Provenance: each value below was estimated by a machine-learned model emulating the named method, and none was calculated or measured. Some random noise has been added.

The binding energy (positive if they attract) (between neutral defects) obtained with surrogate HSE06 for the Co-Mg pair (Coᵢ–Mg_{Si}) in zinc-blende Si₀.₅Ge₀.₅ (F4̄3m, ordered alloy structure) is 1.9 eV.
The interstitial binding energy (relative to the existing neutral cluster and a distant neutral interstitial, positive if bound) that surrogate HSE06 assigns to Si-I containing the sulfur interstitial attached to the Se3V cluster is 2.1 eV.
The entry for Pd(001)/PtCoO2(01-12) with a sheet density of 1.2e15 magnesium atoms per cm² between film and substrate (remark: this method has passed no lab check, and failed one on pairs that react) records the surrogate r²SCAN+rVV10 work of separation (relaxed separated slabs minus the joined interface, per unit area, with the impurity on its preferred side) as about 3.1 J/m^2.
The relaxed work of separation (impurity left on the energetically preferred surface) that surrogate r²SCAN+rVV10 assigns to the Sb(0001)/NiSi(011) interface with 1.33 ML of boron (remark: this method has passed no lab check, and failed one on pairs that react) is 1.0 J/m^2.
Density functional theory with surrogate HSE06 puts the association energy for neutral defects (energy released on pairing) for a lithium–sulfur defect pair ($\mathrm{Li_{Si}}$–$\mathrm{S_{i}}$) in zinc-blende SiGe (F-43m, compositionally ordered alloy) at about 2.8 eV.
In this work, the work of separation (relaxed, with the impurity staying on whichever surface gives the lower energy) for an interface holding 12.3 sulfur atoms per square nanometre between Sn(100) and V-terminated SrVO3(001) (remark: this method has passed no lab check, and failed one on pairs that react) at the surrogate r²SCAN+rVV10 level is 0.57 J/m^2.
In surrogate HSE06, the binding energy (positive if they attract) (between neutral defects) associated with an O_i-Li_Ge pair in zinc-blende Si0.5Ge0.5 (F-43m, alloy in an ordered configuration) is about 2.15 eV.
As for the Ca_{La}-F_{O} associate in rhombohedral LAO, the Eb for neutral pair from neutral constituents (positive if bound) with surrogate HSE06 comes out at about 4.56 eV.
In the surrogate HSE06 description of a defect pair of a vacancy on the copper sublattice and a substitutional cadmium impurity at the copper site in cuprite Cu<sub>2</sub>O, the E<sub>b</sub> (energy cost of separating the pair) for neutral pair from neutral constituents is 2.6 eV.
At the surrogate HSE06 level, the complex binding energy for neutral defects (isolated defects minus complex) for a substitutional niobium impurity neighboring a substitutional cobalt impurity (Nb_{Ge}–Co_{Ge}) in germanium (Ge) is 2.11 eV.
The stepwise interstitial binding energy obtained with surrogate HSE06 for the complex formed when aluminum at an interstitial site joins a cluster of one Se substituted next to a vacancy in germanium (remark: all defects neutral) is 5.02 eV.
The association energy for neutral defects (positive means attraction) for Bi on B's site next to interstitial Zn in cubic BAs (F-43m), according to surrogate HSE06, is 0.27 eV.
Evaluating the interstitial detachment energy (cost of moving the added interstitial far from the cluster, all species neutral) for a vacancy with one Mg on neighbouring lattice sites in diamond cubic elemental silicon (Fd3̄m) after capturing an extra vanadium atom between lattice sites with surrogate HSE06 gives 2.2 eV.
